Output of a DFT surrogate (not calculations).

rubidium niobate (P4/mbm)
functional: ML-HSE06 hybrid DFT
estimated band-gap energy: 2.90 eV

MgSiO₂(TeO₃) (C2/c)
functional: ML-HSE06 hybrid DFT
estimated band-gap energy: 4.80 eV

Sr2Ca4OF10 (R-3m)
functional: ML-HSE06 hybrid DFT
estimated band-gap energy: 6.19 eV

Sr₉GaBi₉Pd₂ (P4/mmm)
functional: ML-HSE06 hybrid DFT
estimated band-gap energy: 0.00 eV

Li₆Sc₉CoPt₂O₂₂ (P1)
functional: ML-HSE06 hybrid DFT
estimated band-gap energy: 3.75 eV

NiRhO₄ (P2/m)
functional: ML-HSE06 hybrid DFT
estimated band-gap energy: 0.00 eV

Mg₅Re₂N₈ (I4̄m2)
functional: ML-HSE06 hybrid DFT
estimated band-gap energy: 2.34 eV

Gd₂HgTe₄ (I4/m)
functional: ML-HSE06 hybrid DFT
estimated band-gap energy: 0.84 eV

Sr₂Sc₂Ge₂O (I4/mmm)
functional: ML-HSE06 hybrid DFT
estimated band-gap energy: 0.00 eV

TiSiAgPO₇ (P4bm)
functional: ML-HSE06 hybrid DFT
estimated band-gap energy: 4.09 eV

FrCsRh2F8 (P21212)
functional: ML-HSE06 hybrid DFT
estimated band-gap energy: 3.47 eV

NaSTaN·2H₂O (P1̄)
functional: ML-HSE06 hybrid DFT
estimated band-gap energy: 3.57 eV

HgSeS2 (P2/m)
functional: ML-HSE06 hybrid DFT
estimated band-gap energy: 1.38 eV

Li2NiSnO4 (I-4m2)
functional: ML-HSE06 hybrid DFT
estimated band-gap energy: 3.66 eV

W₄B₇N₇Se₈ (P6̄)
functional: ML-HSE06 hybrid DFT
estimated band-gap energy: 1.57 eV

AgMn2InS4 (I-42m)
functional: ML-HSE06 hybrid DFT
estimated band-gap energy: 2.53 eV

Ca₆PtO₈ (Fm3̄m)
functional: ML-HSE06 hybrid DFT
estimated band-gap energy: 3.64 eV

CuIn3S5 (P1)
functional: ML-HSE06 hybrid DFT
estimated band-gap energy: 1.54 eV

HfFe₂SiC (Cmcm)
functional: ML-HSE06 hybrid DFT
estimated band-gap energy: 0.00 eV

La3Ga2Ni9Ge (P-1)
functional: ML-HSE06 hybrid DFT
estimated band-gap energy: 0.00 eV

RbLaSi₂Te₂O₁₂ (C2)
functional: ML-HSE06 hybrid DFT
estimated band-gap energy: 4.92 eV

Na₅PO₅ (C2/m)
functional: ML-GW (G0W0 from r²SCAN)
estimated band-gap energy: 5.56 eV

Li₄CrSi₅N₁₀ (Cm)
functional: ML-GW (G0W0 from r²SCAN)
estimated band-gap energy: 2.75 eV

C7H5F2NO (P21)
functional: ML-HSE06 hybrid DFT
estimated band-gap energy: 4.54 eV

BaMnCr2O8 (P-3m1)
functional: ML-HSE06 hybrid DFT
estimated band-gap energy: 2.72 eV

monoclinic neodymium orthoniobate
functional: ML-HSE06 hybrid DFT
remark: 4f levels left out
estimated band-gap energy: 5.29 eV

La₄Yb₄Y₂Sc₂Te₁₅ (Pm)
functional: ML-HSE06 hybrid DFT
estimated band-gap energy: 0.82 eV

YbYO₄ (P2/c)
functional: ML-HSE06 hybrid DFT
estimated band-gap energy: 3.96 eV

Zn₃In₁₁B₁₂Ir₃O₄₂ (P2₁/m)
functional: ML-HSE06 hybrid DFT
estimated band-gap energy: 2.59 eV

KAgMgGeS₄ (P3₁)
functional: ML-HSE06 hybrid DFT
estimated band-gap energy: 3.02 eV

Tl₂UOs₃O₁₂ (R3̄m)
functional: ML-HSE06 hybrid DFT
estimated band-gap energy: 0.15 eV

SbH₁₂C₁₁SeN₃Cl (P1̄)
functional: ML-HSE06 hybrid DFT
estimated band-gap energy: 2.37 eV